Surrogate-model predictions

| compound | symmetry | case | theory | remark | result |
|---|---|---|---|---|---|
| 4H-SiC | - | substitutional Ga on the Si site and the Fe-on-Si substitution on neighbouring sites | ML-HSE06 | shallow levels aren't counted | charge transition level (-1/-2) below the conduction band minimum 1.36 eV |
| monoclinic HfO2 | P21/c | single Y atom replacing Hf adjacent to Ag at a site normally held by Hf | ML-estimated HSE06 | shallow levels aren't counted | +1/0 level below the conduction band minimum 5.29 eV |